# Output of a DFT surrogate (not first-principles results)

triclinic C₁₆H₁₈RuS₂(001) surface (P1̄, #2) by an ML model of the study of adsorption in HSE06 (starting from r2SCAN's structures) → hybrid-DFT (HSE06) adsorption energy for *C 4.69 eV
orthorhombic Ta₄SiC₂(131) surface (Cmcm, #63) by ML-r2SCAN → specific surface energy 2.35 J m⁻²
monoclinic KSrSiO₃(OH) (P2₁, #4), native Si interstitial (Siᵢ), optimal growth conditions for forming the defect by ML-r2SCAN with HSE06 band edges (remark: further charges may be stable) → formation energy (EF = Eg/2) 7.29 eV
cubic Rb₂NiGe₃O₈ (P4₃32, #212) by ML-r2SCAN+U and HSE06 → high-frequency dielectric constant 3.02
orthorhombic Ag₂SiO₃ (silver metasilicate) (P2₁2₁2₁, #19), native Ag interstitial (Agᵢ) by ML-HSE06 (remark: further charges may be stable) → E(0/+1) - E_VBM 1.83 eV
P4/nmm ZrS(001) on Pcca BiGaO3(100), fit 2 by ML-r2SCAN+rVV10 (remark: this method failed a lab check) → ideal work of separation 1.23 J m⁻²
1L-GaSe/Ag (100) by ML-r2SCAN+rVV10 → work of separation without relaxation 0.52 J m⁻²
cubic Ba₂SrWO₆(110) surface (Fm3̄m, #225), from the bulk band edges by ML-r2SCAN+U → ionization potential 5.43 eV
tetragonal LiAlSnSe₄ (I4̄, #82) by ML-r2SCANh → high-frequency dielectric constant 5.42
tetragonal EuB₂O₄ (europium(II) metaborate) (I4̄2d, #122) by ML-r2SCAN → formation energy per atom -2.85 eV/atom
trigonal Hf₂N₂S (0001)/cubic BeS (111)B interface by ML-r2SCAN+rVV10 with HSE06 band edges → valence band offset ΔEv (positive if lower in BeS) 0.72 eV
CsC4Cl2F2 (P-1) by ML-r2SCAN → estimated bandgap 4.00 eV